compound, theory, interfacial energy [J/m²]
YPd3–AlGaN2(0001) interface, ML-r2SCAN, 1.24
YRh5–AlP(110) interface, ML-r2SCAN, -0.94
Yb3Si5–AlGaN2(10-10) interface, ML-r2SCAN, 0.98
Yb3Ge5–In2AsP(110) interface, ML-r2SCAN, 0.16
HfZn2–ZnO(10-10) interface, ML-r2SCAN, -0.77
Ni3Si–O-terminated diamond(100) interface, ML-r2SCAN, -0.92
V3Pt on 6H-SiC(0001), ML-r2SCAN, 1.79
TiS–ZnTe(110) interface, ML-r2SCAN, 0.77
Nb3Sn–ZnS(001) interface, ML-r2SCAN, 0.50
In–ZnTe(001) interface, ML-r2SCAN, 0.06
Zr3Au–CdS(0001) interface, ML-r2SCAN, -1.21
Rh2Si on GaP(110), ML-r2SCAN, 0.79
Eu–Ga2AsSb(110) interface, ML-r2SCAN, -2.85
PdIn–AlGaAs2(001) interface, ML-r2SCAN, 0.88
ZrRu–AlP(110) interface, ML-r2SCAN, 0.84
TaB–Ge(110) interface, ML-r2SCAN, 1.82
NiGe–ZnS(110) interface, ML-r2SCAN, 1.37
NbC on ZnSe(110), ML-r2SCAN, 0.68
"Er5Si3–Si(111) interface, with interfacial Ti", ML-r2SCAN, 0.34
ErSb–BAs(001) interface, ML-r2SCAN, 0.61
YZn12 on SiGe(001), ML-r2SCAN, 0.84
V2H–O-terminated diamond(100) interface, ML-r2SCAN, -4.68
LaPd5–CdSe(000-1) interface, ML-r2SCAN, -0.33
Co–F-terminated diamond(110) interface, ML-r2SCAN, -1.82
Ti3Pd5–InGaP2(110) interface, ML-r2SCAN, 0.07
MoN–ZnSe(110) interface, ML-r2SCAN, -1.97
PtGa2–Si(100) interface, ML-r2SCAN, 0.76
VPt2 on 6H-SiC(0001), ML-r2SCAN, 1.10
Ni5Ga3–GaN(0001) interface, ML-r2SCAN, 1.65
VGe2–GaN(000-1) interface, ML-r2SCAN, 1.81
Ti2AlC–AlP(001) interface, ML-r2SCAN, 0.19
ScSi–ZnO(0001) interface, ML-r2SCAN, -5.23